Task: estimate the ML-r2SCAN with HSE06 band edges result for the V3Pd/InAlAs2(001) metal-semiconductor junction (remark: this method failed a lab check).
Answer: electron barrier 0.62 eV

Q: What does ML-r2SCAN with HSE06 band edges give for Pd3Sn on GaSb(001) (remark: this method failed a lab check)?
A: The electron barrier is 0.38 eV.

Task: estimate the ML-r2SCAN with HSE06 band edges result for the Hf2Au/silicon(001) metal-semiconductor junction, with Er segregated at the interface (remark: this method failed a lab check; 4f levels left out).
Answer: electron barrier 0.22 eV

Q: What does ML-r2SCAN with HSE06 band edges give for Zn on SiGe(110) (remark: this method failed a lab check)?
A: The electron barrier is 0.81 eV.

Q: What does ML-r2SCAN with HSE06 band edges give for the titanium silicon carbide/silicon(001) metal-semiconductor junction (remark: this method failed a lab check)?
A: The electron barrier is 0.39 eV.

Task: estimate the ML-r2SCAN with HSE06 band edges result for Ru2Si on β-Ga2O3(001) (remark: this method failed a lab check).
Answer: electron barrier 0.60 eV

Q: What does ML-r2SCAN with HSE06 band edges give for the V3Pt/O-terminated diamond(001) metal-semiconductor junction (remark: this method failed a lab check)?
A: The electron barrier is 2.89 eV.

Task: estimate the ML-r2SCAN with HSE06 band edges result for Ag3In on Si(110), with segregated Sn (remark: this method failed a lab check).
Answer: electron barrier 0.63 eV

Q: What does ML-r2SCAN with HSE06 band edges give for WIr3 on Ga2AsP(001) (remark: this method failed a lab check)?
A: The electron barrier is 0.99 eV.

Task: estimate the ML-r2SCAN with HSE06 band edges result for the Mg2La/aluminum nitride (0001) metal-semiconductor junction (remark: this method failed a lab check).
Answer: electron barrier 2.56 eV

Task: estimate the ML-r2SCAN with HSE06 band edges result for the erbium monosilicide/CdZnTe2(110) metal-semiconductor junction (remark: this method failed a lab check; 4f levels left out).
Answer: electron barrier 0.34 eV

Q: What does ML-r2SCAN with HSE06 band edges give for Au2Ga on BP(001) (remark: this method failed a lab check)?
A: The electron barrier is 1.17 eV.

Task: estimate the ML-r2SCAN with HSE06 band edges result for YZn12 on Si(001), with segregated Se (remark: this method failed a lab check).
Answer: electron barrier 0.31 eV

Task: estimate the ML-r2SCAN with HSE06 band edges result for TiB2 on β-Ga2O3(-201) (remark: this method failed a lab check).
Answer: electron barrier -0.16 eV

Task: estimate the ML-r2SCAN with HSE06 band edges result for Rh2Sb on In2AsP(001) (remark: this method failed a lab check).
Answer: electron barrier 0.03 eV

Q: What does ML-r2SCAN with HSE06 band edges give for the ZrCr2/zinc oxide (0001) metal-semiconductor junction (remark: this method failed a lab check)?
A: The electron barrier is -0.55 eV.